# Predictions of a model fitted to DFT for known or invented materials

- Mg2O(CN2) (space group P-4m2): ML-HSE06 hybrid DFT predicted band gap 4.69 eV
- BaTeS2O8 (space group No. 166): ML-HSE06 hybrid DFT predicted band gap 3.74 eV
- Ba3GeO5 (space group No. 140): ML-HSE06 hybrid DFT predicted band gap 4.45 eV
- Ga3LiP2Se2 (space group No. 42): ML-HSE06 hybrid DFT predicted band gap 2.18 eV
- ordered Rb0.6Li0.4I (space group No. 44): ML-HSE06 hybrid DFT predicted band gap 4.71 eV
- Si2ZnAlNaO7 (space group P21): ML-DD-RSH-CAM with spin-orbit coupling predicted band gap 8.85 eV
- C9H15N3O (space group No. 2): ML-HSE06 hybrid DFT predicted band gap 4.79 eV
- LiZrSe2 (space group I41/amd): ML-HSE06 hybrid DFT predicted band gap 0.00 eV
- AuAsS3 (space group No. 62): ML-DD-r²SCANH with spin-orbit coupling predicted band gap 1.12 eV
- ordered CaZr0.25Ti0.75SiO5 (space group No. 2): ML-HSE06 hybrid DFT predicted band gap 4.76 eV
- Ba3ZrO5 (barium zirconium oxide) (space group No. 5): ML-HSE06 hybrid DFT predicted band gap 4.38 eV
- VMoSe4 (vanadium molybdenum selenide) (space group No. 52): ML-HSE06 hybrid DFT predicted band gap 0.26 eV